crystal & space group & theory & remark & result \\
\hline
ZnS0.3125Se0.5625Te0.125/In0.0625Al0.9375As on InAs(001) & - & ML-HSE06 with spin–orbit coupling & this method failed a lab check & VBM of the first layer relative to the second layer -0.3 eV \\
TaPt3 deposited on β-Ga2O3(100) & - & ML-r2SCAN meta-GGA & - & interfacial energy per unit area (γ_int) 1.6 J/m2 \\
Ba2 Mg2 O2 Se1 Te1 & P3m1 & ML-HSE06 hybrid DFT & - & high-frequency dielectric constant 4.4 \\
As26 In27 Y1 & F-43m & ML-GGA-PBEsol & - & predicted band gap 0.0 eV \\